Estimates, from a fitted model

# ML-estimated bandgap [eV]; ML-estimated energy of formation [eV atom⁻¹]; ML-estimated rigidity modulus [GPa]; ML-estimated incompressibility [GPa]
MgHf2(VO5)2 3.2 -3.08 58 130
Cu6PSe5Br (F-43m) 1.7 -0.27 22 64
CdMn0.08Sn0.92O3 2.9 -1.73 63 175
Zr1.85Nb0.15N3.03O0.12 1.9 -1.66 110 223
Sr5Ce8Mn4O21 2.1 -3.26 56 110
MgZnSnO4 (Imma) 4.0 -2.25 75 158
InAgSe2O6 3.7 -1.08 23 48.2
Zn0.93Hg0.07Se 2.2 -0.80 27 62
SrGa2Se4 2.9 -1.23 21 34.5
Fe2GdGaSe5 1.1 -0.95 25 54
Na0.5GaCo4Ag0.5S8 0.75 -0.62 40 94
TlCaBr3 4.1 -1.78 9 18.3
LaBiClO2 2.9 -2.54 33 73
K5AlHgGa2S8 3.0 -1.25 12 26.6
CdO0.95F0.05 2.6 -1.35 45 144
K3AlCuS4 2.7 -1.31 13 27.6
GaH6C2TeCl3 3.2 -0.38 4.7 9.3
TbMn6O8 2.7 -2.33 55 140
Li0.99Na0.01SbTe2 0.19 -0.51 15 27.4
RbAuN3 (C2/m) 2.8 0.13 10 19.4
MnPt3C6S6N6Cl2 2.5 0.00 10 18.6
AlTl3SO2 1.9 -1.29 14 28.4
Na4HgP0.6As1.4 1.2 -0.47 13 25.5
Rb4CdGd2Br12 4.1 -1.99 8 17.6